Formula & Space group & Method & CBM effective mass [mₑ] \\
\hline
MnTl3CdBr3Cl8 & R-3 & ML-r²SCAN+rVV10 & 1.78 \\
Ga3WN5 & Cmc21 & ML-r2SCAN & 0.76 \\
ScSnPuO6 & P-31c & ML-r2SCAN & 11.6 \\
ErLaS3 & Imma & ML-r²SCAN+rVV10, without spin-orbit coupling, over all directions & 0.55 \\
Ba2Cu3O5 & P-1 & ML-r²SCAN+U & 4.4 \\
C18H36La2O18S6 & P-1 & ML-r²SCAN+rVV10 & 14.7 \\
Cd3SbBr3 & Cm & ML-r2SCAN & 0.199 \\
gamma-Na2ZrF6 & - & ML-r2SCAN & 16.2 \\
ordered In0.5Al0.5S & P63mc & ML-HSE06 with spin-orbit coupling where it matters, over all directions & 0.45 \\
C14H13CoNO7 & P-1 & ML-r²SCAN+rVV10 & 5.9 \\
Mg(SCN)2·4H2O & P21/c & ML-r²SCAN+rVV10 & 1.61 \\
Sr6Y2Ga4O15 & P2/c & ML-HSE06 with spin-orbit coupling where it matters, over all directions & 0.43 \\
FeGa2F9 & P-3m1 & ML-r²SCAN+U & 35 \\
Er5Gd3O12 & P1 & ML-r2SCAN & 0.56 \\
Cs3Rb3Ni2PdS6 & Imm2 & ML-r²SCAN+rVV10 & 5.1 \\
DyAlSbTe3S & P2/m & ML-r²SCAN+rVV10 & 0.41 \\
Na2CaGeO4 & C2/c & ML-r2SCAN & 0.44 \\
CdSeO3 & P21/c & ML-r²SCAN+U & 1.03 \\
BaSi(PO4)2 & C2/m & ML-r2SCAN & 0.56 \\
LiCuSbO4 & Imma & ML-r2SCAN & 2.8 \\
Li2HfTeO6 & R3 & ML-r2SCAN & 0.70 \\
C8H4O8Sn2 & P-1 & ML-r²SCAN+rVV10 & 3.3 \\
RbLi3ScSnF11 & P3m1 & ML-r2SCAN & 1.74 \\
Mg2CdBr6 & P-31m & ML-r²SCAN+rVV10 & 0.36 \\